Within ML-r2SCAN meta-GGA, Ca1 Mg2 Pt9 in R-3m, rhombohedral is found to have a total DOS at the Fermi energy of 0.600 per eV per atom.